{"compound": "La2Sr7In", "space_group": "P-4m2", "method": "ML-DFT-r2SCAN", "imaginary part of the interband dielectric function at 0.5 eV": 57}
{"compound": "Na2PuCl6", "space_group": "P-3m1", "method": "ML-DFT-HSE06", "electronic contribution to the polarizability [Å³ per formula unit]": 22}
{"compound": "Ba2CdSbO6", "space_group": "Fm-3m", "method": "ML-DFT-r2SCAN", "volumetric mass density [g/cm³]": 6.8}
{"compound": "amorphous O97H3 (density 3.186 g/cm³)", "method": "ML-r2SCAN+rVV10", "remark": "a learned potential made the glass; the potential biases the coordination", "average coordination number Z": 4}
{"compound": "Sm7N6H2", "space_group": "P-3m1", "method": "ML-DFT-r2SCAN", "remark": "4f moments left out", "magnetization M [μB/atom]": 0.00}
{"compound": "Y14Mn10B7P8C", "space_group": "Pmmm", "method": "ML-r2SCAN+rVV10", "modulus of the electron spin polarization P(EF) [%]": 1}
{"compound": "KGdZnS3", "space_group": "Cmcm", "method": "ML-r2SCAN+rVV10", "energy separation to the next conduction band of the same spin [eV]": 0.0}
{"compound": "LaScMgFe", "space_group": "P4mm", "method": "ML-DFT-r2SCAN", "log-log slope of magnetic moment versus volume": 1.1}
{"compound": "Ge3Zr2Cu3", "space_group": "Immm", "method": "ML-DFT-r2SCAN", "speed of sound (transverse waves) [km s⁻¹]": 2.9}
{"compound": "La2Co12P7", "space_group": "P-6", "method": "ML-DFT-r2SCAN", "imaginary part of the interband dielectric function at 0.5 eV": 42}
{"compound": "RbGdTe2", "space_group": "P63/mmc", "method": "ML-r2SCAN+rVV10 shifted to the HSE06 gap", "ordinary refractive index at 589 nm": 2.9}
{"compound": "Ba5Mg2Zn3O10", "space_group": "Pmm2", "method": "ML-DFT-r2SCAN", "max. thickness-mode k² [%]": 1.3}
{"compound": "I41/amd Sn(110) on R-3m UO2F2(0001)", "method": "ML-r2SCAN+rVV10", "minimum atom–atom distance between film and substrate [Å]": 2.4}
{"compound": "Sr3Mo4Ag3", "space_group": "P6/mmm", "method": "ML-DFT-r2SCAN", "largest atomic magnetic moment [μ_B]": 0.5}
{"compound": "CaZnAg2Pd3Au2", "space_group": "P-62m", "method": "ML-DFT-r2SCAN", "remark": "probably metallic, and in good metals electrons carry most of the heat", "minimum lattice thermal conductivity κ_min [W/mK]": 0.60}
{"compound": "Ca2LaMoO5N", "space_group": "P2_1", "method": "ML-r2SCAN shifted to the HSE06 gap", "refractive index at 589 nm for light polarized along c": 2.2}
{"compound": "amorphous 49.1SnO2·33.9GeO2·17Ta2O5", "method": "ML-r2SCAN with HSE06's shift", "remark": "a learned potential made the glass; this method failed a lab check", "refractive index at 633 nm": 1.96}
{"compound": "Hf3Si6Ag7", "space_group": "P1", "method": "ML-DFT-r2SCAN", "N(EF) including spin-orbit coupling [per eV per atom]": 0.25}
{"compound": "La6Sc6Fe3RuSe14", "space_group": "P-62m", "method": "ML-DFT-r2SCAN", "modulus of the electron spin polarization P(EF) [%]": 2}
{"compound": "Nd2HfTeS", "space_group": "Immm", "method": "ML-r2SCAN+rVV10", "energy of formation including the spin-orbit interaction [eV per atom]": -1.4}
{"compound": "YNi2Si2", "space_group": "I4/mmm", "method": "ML-DFT-r2SCAN", "ħω_p (max) [eV]": 5.7}
{"compound": "Cu2Ti3O10", "space_group": "P21/c", "method": "ML-DFT-r2SCAN", "magnetization [T]": 0.01}
{"compound": "Ba3SrSi", "space_group": "Pm-3m", "method": "ML-DFT-r2SCAN", "volume-normalised absorption cross-section of a small spherical particle in water over 700–1350 nm [μm²/μm³]": 9}
{"compound": "ScTiMo", "space_group": "P-62m", "method": "ML-DFT-r2SCAN", "650 nm reflectance [%]": 59}